Machine-learning estimates, not calculations

Ru (10-10)/BaHCl (001) interface | ML-predicted r2SCAN+rVV10 (remark: this method failed a lab check: work of separation) | work per unit area to separate the interface into two free surfaces: 1.1 J m-2